Approximate values from a learned model for materials that may not exist (not calculations)

ML-DFT-LDA gives a (10-11) slab of ThMgFe8B2 (space group P6/mmm, No. 191) a surface energy per unit area of 2.6 J/m^2.
ML-r²SCAN+rVV10 gives C30H26Cu3V4O10 (space group P-1) a hole effective mass mp* of 13 mₑ.
ML-DD-RSH-CAM predicts that lithium on the gallium site (LiGa) in InGaO3 (space group P63/mmc, No. 194) (remark: further charges may be stable) has a (+/0) level relative to the valence band maximum of 1.6 eV.
ML-r²SCAN+rVV10 predicts that Tl3Ba2US6 (space group C2/m, No. 12) has a hole effective mass mp* of 2.5 mₑ.
ML-r²SCAN+rVV10 gives amorphous 46SnO2-31GeO2-23ZnO (mol%) (remark: a learned potential made the glass) a Young's modulus (Y) of 102 GPa.
ML-hybrid DFT (HSE06) gives Ba3UO6 (space group R-3, No. 148) an ion-clamped dielectric constant of 3.4.
ML-r²SCAN+rVV10 gives amorphous La81W19 oxide (remark: a learned potential made the glass) a formation energy relative to the pure elements of -3.4 eV atom⁻¹.
ML-DFT (r2SCAN) predicts that RbHf2Ta3O12 (space group I4cm, No. 108) has a r2SCAN electronic dielectric constant of 4.3.
ML-hybrid DFT (HSE06) gives Cs4Hg3F10 (space group Cm, No. 8) an estimated energy band gap of 3.2 eV.
ML-r²SCAN+rVV10 gives a (1 0 7) slab of Sc4As2S (space group I4/mmm, No. 139) a workfunction of 3.3 eV.
ML-r²SCAN+rVV10 gives amorphous Te43Zn40Sn17 oxide (remark: a learned potential made the glass) a ρ of 5.7 g/cm^3.
ML-r²SCAN+rVV10 predicts that orthorhombic Ta3I7(110) on top of cubic ZnSe(110) (remark: this method failed a lab check) has a W_sep of 0.2 J/m^2.
ML-HSE06 + spin-orbit coupling gives the interface of In0.0625Ga0.9375As0.25P0.75 with AlAsP (P fraction 0.75), (110) orientation, at the in-plane lattice constant of GaAs (remark: this method failed a lab check) a conduction band offset ΔEc (positive if lower in In0.0625Ga0.9375As0.25P0.75) of -0.3 eV.
ML-DFT (r2SCAN) predicts that Sr3Sc2O7 (space group I4/mmm, No. 139) has a modulus of rigidity of 58 GPa.
ML-DFT (PBEsol) gives Y2Hf4FeSiGe4 (space group Pmmm) a modulus of rigidity of 72 GPa.
ML-r²SCAN+rVV10 predicts that BaGe2O3 (space group R32, No. 155) has a B0 of 51 GPa.
ML-DFT (r2SCAN) predicts that RbCaP3O9 (space group P-6c2, No. 188) has a hole effective mass mp* of 5 mₑ.
ML-r²SCAN and HSE06 gives NiTa2O6 (space group P-31m) a static relative permittivity of 24.
ML-r²SCAN+rVV10 with HSE06 band edges gives I41md NbAs(101) on Fm-3m SrS(100) (remark: this method failed a lab check) an n-type Schottky barrier of 0.9 eV.
ML-r²SCAN+rVV10 predicts that amorphous Hf0.92Al0.08O1.817N0.096 (remark: a learned potential made the glass) has a formation energy relative to the pure elements of -3.6 eV atom⁻¹.
ML-DFT (r2SCAN) gives Cu3NpSe3 (space group R-3) an effective mass of electrons of 1.2 mₑ.
ML-DFT (r2SCAN) gives a (2 1 1) slab of HfNi2 (space group Fd-3m, No. 227) a workfunction of 4.1 eV.
ML-r²SCAN+rVV10 with HSE06 band edges predicts that Li on Sr's site in Sr2MgBiSb (space group Cmc21) (in the growth that favours it most) (remark: further charges may be stable) has a formation energy with the Fermi level at midgap of 0.8 eV.
ML-HSE06 + spin-orbit coupling predicts that the interface of GaAsSb (Sb fraction 0.375) with In0.25Al0.75As0.1875Sb0.8125, (001) orientation, at the in-plane lattice constant of Al0.5625Ga0.4375Sb (remark: this method failed a lab check) has a valence band offset ΔEv (positive if lower in In0.25Al0.75As0.1875Sb0.8125) of 0.3 eV.
ML-DFT (r2SCAN) predicts that the largely disordered Hf3Mo/Al2O3 interface (remark: a learned potential made the glass; this method failed a lab check) has an effective work function of the metal on the dielectric of 3.6 eV.
ML-DFT (r2SCAN) predicts that a neutral Ta vacancy in Ba2AlTaO6 (space group Fm-3m) (Ta-rich) has a ΔEf of 16.2 eV.
ML-r²SCAN with HSE06 band edges gives VSn2/AlP(001) (remark: this method failed a lab check) an n-type Schottky barrier of 0.8 eV.
ML-DFT (r2SCAN) predicts that Ti6Pd16AuSe15 (space group Pmmm) has an E_f of -0.7 eV atom⁻¹.
ML-r²SCAN+rVV10 with HSE06 band edges predicts that tin on the oxygen site (SnO) in C8H12Br2O4 (space group P21/c, No. 14) (remark: further charges may be stable) has a (0/-) level relative to the valence band maximum of 3.8 eV.
ML-DFT (r2SCAN) predicts that a neutral magnesium vacancy (VMg) in MgPdGa (space group P-62m, No. 189) (Mg-rich) has a ΔEf of 1.7 eV.
ML-DFT (r2SCAN) predicts that a (10-110) slab of SrGa2N2 (space group R-3m, No. 166) has an E_vac − E_VBM of 2.7 eV.
ML-r²SCAN+rVV10 gives cubic Xe(110) on top of tetragonal YSi2(001) (remark: this method failed a lab check) a W_sep of 0.2 J/m^2.